ZnBiSnS4 (space group Imma) was studied in ML-r²SCAN, where its widest phonon gap equals 6 cm-1.

Ba3Co4Sn13 (space group Pm-3n) was studied in ML-r²SCAN, where its widest phonon gap equals 8 cm-1.

FrNdSnS4 (space group P-4) was studied in ML-r2SCAN+rVV10, where its widest phonon gap equals 57 cm-1.

Within ML-r2SCAN+U, SrFe3(AsO4)3 (space group Imm2) is found to have a widest phonon gap of 114 cm-1.

Cr2GeS4 (space group C2/m) was studied in ML-r²SCAN, where its widest phonon gap equals 2 cm-1.

CsGdAs4O12 (space group P2_1/c) was studied in ML-r²SCAN, where its widest phonon gap equals 114 cm-1.

Within ML-r²SCAN, InScO3 (space group C2/c) is found to have a widest phonon gap of 0 cm-1.

Ga5Re9Rh5 (space group C2/c) was studied in ML-r²SCAN, where its widest phonon gap equals 0 cm-1.

Mn2Te3 (space group R-3m) was studied in ML-r2SCAN+rVV10, where its widest phonon gap equals 14 cm-1.

Within ML-r²SCAN, Li2S2O3 (space group P21/c) is found to have a widest phonon gap of 186 cm-1.

MnTcO3 (space group Pnma) was studied in ML-r2SCAN+U, where its widest phonon gap equals 21 cm-1.

Within ML-r2SCAN+rVV10, Ag3CuBi4Te8 (space group P-4) is found to have a widest phonon gap of 4 cm-1.

Within ML-r²SCAN, CsSb4F13 (space group I-4) is found to have a widest phonon gap of 67 cm-1.

Within ML-r2SCAN+rVV10, RbSi2 (space group C2/m) is found to have a widest phonon gap of 65 cm-1.

Within ML-r²SCAN, Y2TaAlO8 (space group I4_1md) is found to have a widest phonon gap of 103 cm-1.

Within ML-r2SCAN+rVV10, Ba12Li4Be4P3N9 (space group I222) is found to have a widest phonon gap of 215 cm-1.

Within ML-r²SCAN, Sr3Ca3TiNb (space group Cmmm) is found to have a widest phonon gap of 29 cm-1.

BaCaSn2Se2SO (space group R3) was studied in ML-r2SCAN+rVV10, where its widest phonon gap equals 124 cm-1.

Within ML-r²SCAN, AgCrSeO6 (space group P-31c) is found to have a widest phonon gap of 31 cm-1.

Within ML-r²SCAN, La3ZnGe (space group P-1) is found to have a widest phonon gap of 5 cm-1.

Within ML-r²SCAN, PbB2S4 (space group Cccm) is found to have a widest phonon gap of 85 cm-1.

AgScSe2 (space group C2/m) was studied in ML-r²SCAN, where its widest phonon gap equals 2 cm-1.

Li4Be3(AsO4)3Br (space group P-43n) was studied in ML-r²SCAN, where its widest phonon gap equals 121 cm-1.

Within ML-r2SCAN+U, NaSn2VO6 (space group R3) is found to have a widest phonon gap of 32 cm-1.

Pd(NF6)2 (space group C2) was studied in ML-r2SCAN+rVV10, where its widest phonon gap equals 334 cm-1.

ScNbO4 (space group C2/m) was studied in ML-r²SCAN, where its widest phonon gap equals 9 cm-1.

Within ML-r²SCAN, Y5Sb2O12 (space group C2/m) is found to have a widest phonon gap of 4 cm-1.

Within ML-r²SCAN, NaTaO2 (space group P-6m2) is found to have a widest phonon gap of 52 cm-1.

TlSr4O5 (space group I4/m) was studied in ML-r²SCAN, where its widest phonon gap equals 0 cm-1.

Ba7TlAg16Ge8Te8Se24 (space group P-1) was studied in ML-r2SCAN+rVV10, where its widest phonon gap equals 39 cm-1.

Cu2ZnSnTe2S2 (space group Fmm2) was studied in ML-r2SCAN+rVV10, where its widest phonon gap equals 26 cm-1.

TlLaTe2 (space group R-3m) was studied in ML-r2SCAN+rVV10, where its widest phonon gap equals 2 cm-1.